Formula; Space group; Case; Theory; Remark; Result
Pt3Sn(111) bonded to CaO(001); -; -; ML-r2SCAN+rVV10 with HSE06 band edges; -; electron barrier height 3.0 eV
aluminum antimonide; P63mc, #186; -; ML-HSE06; -; high-frequency relative permittivity 10
amorphous Si0.77K0.12Mg0.11O1.71; -; -; ML-r2SCAN; a learned potential made the glass; static dielectric constant 5.0
Co2Al9(101)/ZrSi2(010) junction, lattice match 3; -; -; ML-r2SCAN+rVV10; this method failed a lab check; ideal work of separation (W_sep) 3.3 J/m^2
intermetallic Ti9Cu3Ru2; I4/mmm, #139; -; ML-r2SCAN+rVV10; -; E_f -0.3 eV per atom
amorphous Al0.5Si0.23Ba0.16Ca0.11O1.48; -; -; ML-r2SCAN; a learned potential made the glass; static dielectric constant 9
hafnium sulfide (Hf2S5); P21/m, #11; -; ML-r2SCAN+rVV10; -; effective mass (holes) 1.0 m₀
sodium cobalt nitride (Na2CoN); P-3m1, #164; F interstitial; an ML model of the study of a defect (r2SCAN, against HSE06's band edges); further charges may be stable; defect formation energy at mid-gap under the most favorable growth conditions 1.2 eV
AlSb(111)B/NaScO2(10-14) interface; -; -; ML-r2SCAN+rVV10 with HSE06 band edges; -; valence band discontinuity ΔE_v (positive if higher in the film) 3.3 eV
amorphous Bi0.66Al0.34O1.5; -; -; ML-r2SCAN with HSE06's shift; "a learned potential made the glass; this method failed a lab check"; estimated Tauc gap energy E_T 3.3 eV
P-6m2 WC(11-20) on Cc Ga2Se3(010); -; -; ML-r2SCAN+rVV10; this method failed a lab check; ideal work of separation (W_sep) 1.9 J/m^2
indium hafnium ruthenium oxide (InHfRuO6); P1, #1; -; ML-HSE06; -; high-frequency relative permittivity 5.7
CuMn3O7; R-3; (0001) surface, from the bulk band edges; ML-HSE06; -; ionisation energy 7.9 eV
NiAs; P63/mmc; (20-21) surface; ML-r2SCAN; -; work function Φ 4.9 eV
Mg3BeGe4Sb6N2; P321; -; ML-DD-r2SCANH; -; estimated band gap E_g 0.5 eV
V2Ga5/SiGe(110); -; -; ML-r2SCAN with HSE06 band edges; this method failed a lab check; electron barrier height 0.7 eV